Neural-network predictions (not simulated directly).

[ML-HSE] rhombohedral sodium hafnate (21-31) [R-3], from the bulk band edges: ionization energy = 6.01 eV